Please note that all values here are machine-learned estimates of the indicated method's results, not actual calculations or measurements. Some random noise has been added.

For the pair binding energy (positive if bound) for neutral defects of the Hfᵢ-H_{O} associate in hexagonal lanthanum oxide, surrogate hybrid DFT (HSE06) yields 1.8 eV.
For Tm on SiGe(110) with one Li atom in an interstitial position at the interface (remark: an idealized interface), we find the surrogate DFT (r2SCAN) best-site segregation energy to be -0.97 eV.
When Va_Si–Se_O in alpha-quartz SiO2 (P3221) is treated with surrogate hybrid DFT (HSE06), the binding energy (positive if they attract) (between neutral defects) is 5.28 eV.
Surrogate hybrid DFT (HSE06) | the niobium–scandium complex (Nb_i–Sc_i) in hexagonal boron nitride | binding energy of the complex (positive if bound) for neutral pair from neutral constituents | 2.24 eV
Modelling a S–Ti defect pair (S_i–Ti_i) in cubic BAs (F-43m) with surrogate hybrid DFT (HSE06), one finds that the pair binding energy (neutral defects, positive if bound) is 1.88 eV.
Modelling the interface between Cd(0001) and B-terminated AlB₂(0001) containing 12.9 F atoms per square nanometre (remark: not checked against measurements) with surrogate DFT (r2SCAN), one finds that the relaxed film-substrate work of separation is 0.3 J m-2.
For P occupying one Ge site at an interface site in the a-PrYO₃/Ge(001) stack (remark: an idealized interface; a learned potential made the glass), we find the surrogate DFT (r2SCAN) interfacial segregation energy (energy at the preferred interface site, taking the semiconductor interior as zero) to be -0.83 eV.
The surrogate r2SCAN+rVV10 value of the work of separation after relaxation for Cr(110) deposited over 9.5 atoms of Cr per square nanometre on B-terminated ScB₂(112̄1) (remark: this method has passed no lab check, and failed one on pairs that react) is 3.9 J m-2.
In the case of the Al_i–Mn_Si center in diamond cubic silicon (No. 227), the E_bind (energy released on pairing) for neutral defects from surrogate hybrid DFT (HSE06) is about 2.78 eV.
For the Al interstitial added to a vacancy decorated with four Se on adjacent substitutional sites in diamond cubic Si (Fd$\bar{3}$m) (remark: all defects neutral), the stepwise interstitial binding energy at the surrogate hybrid DFT (HSE06) level of theory is about 0.75 eV.
Turning to NiAl(110) on B-terminated ZrB₂(0001) with an amount of H equivalent to 0.75 ML between them (remark: not checked against measurements), the surrogate DFT (r2SCAN) work of separation (relaxed separated slabs minus the joined interface, per unit area, with the impurity on its preferred side) amounts to 0.5 J m-2.
Modelling interstitial Co at the boundary between Si(001) and a film of La (fcc) (remark: an idealized interface) with surrogate DFT (r2SCAN), one finds that the interface segregation energy (referenced to the dopant inside the semiconductor, negative if the best interface site attracts it) is -2.0 eV.
